K3BN2 (space group R-3c) by ML-r²SCAN -> polaron binding energy Ep (holes) 304 meV
LaIrS3 (space group Pnma) by ML-r²SCAN -> polaron binding energy Ep (holes) 22.3 meV
Mg3BeSe4 (space group P-43m) by ML-r2SCAN+rVV10 and r2SCAN -> polaron binding energy Ep (holes) 75 meV
Cs3MgInSn3 (space group P21/m) by ML-r²SCAN -> polaron binding energy Ep (holes) 17.3 meV
RbIn3Mn2O8(OH)6 (space group R-3m) by ML-r²SCAN -> polaron binding energy Ep (holes) 225 meV
CrO3 (space group P21/m) by ML-r2SCAN+rVV10 and r2SCAN -> polaron binding energy Ep (holes) 163 meV
CsNd2LiS4 (space group Cmcm) by ML-r²SCAN -> polaron binding energy Ep (holes) 104 meV
Y3TaO7 (space group P-1) by ML-r²SCAN -> polaron binding energy Ep (holes) 347 meV